Crystal; Symmetry; System; Functional; Remark; Result
amorphous In67Ga16Mo10Mg7 oxide; -; -; ML-r2SCAN+rVV10; a learned potential made the glass; mean coordination of the cations 5.42
amorphous Ge43Se35Te22; -; -; ML-r2SCAN+rVV10; a learned potential made the glass; mean coordination 2.8
V2AgGe; P4/mmm; -; ML-r2SCAN; -; states at Fermi level 0.405 per eV per atom
Ba5Er3Se8; R-3m; -; ML-r2SCAN+rVV10; -; lowest plasma frequency 3.45 eV
Ba3AlO3NH2; Cmce; -; ML-r2SCAN and r2SCAN+rVV10; -; highest polar longitudinal frequency 2809 cm-1
Ag2CdSnSe3S; Cm; aluminum substituting for tin, under the most favorable growth conditions for the defect; ML-r2SCAN with HSE06 band edges; further charges may be stable; formation energy with Fermi level at valence band top (charge 0) 1.03 eV
AuLa3O6; P-1; -; ML-r2SCAN; -; Debye temperature 340 K
Ta3NbO4F12; Cmce; -; ML-r2SCAN+rVV10 and r2SCAN; -; strongest infrared line's intensity 3667 km/mol